Values estimated by a neural network (not calculations).

Calculations on CuZn(110)/VSi2(11−21) with ML-r2SCAN+rVV10 (remark: this method failed a lab check) yield a work of separation of 2.75 J/m².